Estimates, from a fitted model

# ML-estimated Poissons ratio; ML-estimated polycrystalline Young's modulus [GPa]
ferric sulfide is 0.25, 95
Ca0.8Mg1.2CO4 is 0.29, 117
W0.9Co0.1C1.007 is 0.24, 537
Sr2RhNbO6 is 0.31, 194
Al0.736Sn0.064Co6.32Cr0.88 is 0.28, 231
Si7Pt3 is 0.34, 156
Ni6Sn5 is 0.31, 153
Al2Ga2CuO7 is 0.30, 219
Ag2Se0.9S0.1 is 0.41, 32.5
Ta3Sn2 is 0.32, 170
praseodymium borate is 0.30, 140
CaAg4SO6 (C2/c, no. 15) is 0.37, 51
Zr2V8C9O is 0.22, 379
Ag2Se0.97S0.03 is 0.41, 34.9
CuTiNi2Sb2 is 0.30, 141
F2 is 0.27, 8.9
EuMg3Au2 is 0.31, 64
Yb3Cd6Au is 0.29, 63
CoClO3 (Pbca, no. 61) is 0.29, 59
Zn3Ir(CN)3 (P63/m) is 0.35, 75
GdAl0.92Si1.08 is 0.22, 139
Ag2Zn15 is 0.33, 87
Cr2NiC is 0.28, 259
Ge4C is 0.20, 166